Machine-learning estimates, not calculations

{"compound": "Fm-3m Co(110) on Pm-3n W(100)", "method": "estimated r2SCAN+rVV10", "work of separation W_sep [J m⁻²]": 5.3}